These calculated values have been blurred a little, so none is exact

When a complex of Ge in place of one Si atom and interstitial C in 4H-SiC is calculated with approximate HSE06, the neutral-state association energy is -0.48 eV.

We ran approximate HSE06 on Cd occupying one Ga site next to an empty N lattice site in wurtzite GaN and found that its binding energy of the complex formed via Cd_Ga(-1) + v_N(+1) → Cd_Ga–v_N(0) is 1.79 eV.